# Output of a DFT surrogate for real and hypothetical materials

When Sr on the Tl site (SrTl) in monoclinic Bi1 Sr1 Te4 Tl3 (Cm) (at the chemical potential limit most favorable to the defect) is calculated with ML-r2SCAN with HSE06 band edges (remark: further charges may be stable), the defect formation energy at mid-gap is 0.4 eV.

When TlAsF4 (P-4m2) is calculated with ML-r²SCAN, the hole effective mass m_p* is 2.6 m_e.

When the In0.5625Al0.4375As/Zn0.4375Cd0.1875Mg0.375Se0.5625Te0.4375 heterojunction grown on InP(001) is calculated with ML-HSE06 + spin-orbit coupling (remark: this method failed a lab check), the valence band offset ΔE_v (positive if lower in the second layer) is 0.3 eV.

When monoclinic Ni1 O6 Sc2 Ti1 (P2_1/c) is calculated with ML-r2SCAN+U (remark: without LO-TO splitting), the highest phonon wavenumber at q = 0 (without LO–TO splitting) is 711 1/cm.